Surrogate-model predictions

Compound & Method & Remark & Ideal work of separation [J/m^2] \\
\hline
film of hexagonal Nb5N6 (0001) on monoclinic NbAs2 (10-1) & ML-estimated r2SCAN+rVV10 & - & 2.19 \\
film of trigonal Sc2C (01-11) on trigonal CaCd2P2 (10-11) & ML-estimated r2SCAN+rVV10 & this method failed a lab check: work of separation & 1.25 \\
I41/amd Mo2N(001) on Pm-3m ThRh3(110) & ML-estimated r2SCAN+rVV10 & - & 3.94 \\
film of trigonal BaMg2Sb2 (0001) on cubic HfO2 (111) & ML-estimated r2SCAN+rVV10 & - & 0.77 \\
Fm-3m Cu(100) on F-43m CuI(110) & ML-estimated r2SCAN+rVV10 & this method failed a lab check: work of separation & 1.13 \\
Fm-3m Co2MnSn(111) on Fd-3m ZnAl2S4(110) & ML-estimated r2SCAN+rVV10 & this method failed a lab check: work of separation & 1.91 \\
Pm-3m SmRh(111) on Pm-3m Ti3InN(111) & ML-estimated r2SCAN+rVV10 & - & 3.43 \\
film of cubic ZrRh3 (100) on α-W (111) & ML-estimated r2SCAN+rVV10 & - & 5.24 \\
P-3m1 ZrTe2(0001) on Pnma NiGe(101) & ML-estimated r2SCAN+rVV10 & - & 1.01 \\
R-3m Y2C(0001) on Fm-3m NdTe(100) & ML-estimated r2SCAN+rVV10 & - & 1.36 \\
film of B2 PrMg (100) on CsCl-type SmRh (100) & ML-estimated r2SCAN+rVV10 & - & 3.13 \\
film of cubic MgAu (100) on cubic SiGe (110) & ML-estimated r2SCAN+rVV10 & this method failed a lab check: work of separation & 2.03 \\
film of hexagonal Be (0001) on rhombohedral Sr3P2O8 (0001) & ML-estimated r2SCAN+rVV10 & this method failed a lab check: work of separation & 0.4 \\
film of fluorite-type PtIn2 (111) on hexagonal SrAgP (0001) & ML-estimated r2SCAN+rVV10 & this method failed a lab check: work of separation & 1.23 \\
film of hexagonal Re (0001) on monoclinic TaSb2 (001) & ML-estimated r2SCAN+rVV10 & - & 3.79 \\
film of perovskite NdScO3 (100) on cubic MgAl2O4 (110) & ML-estimated r2SCAN+rVV10 & - & 2.83 \\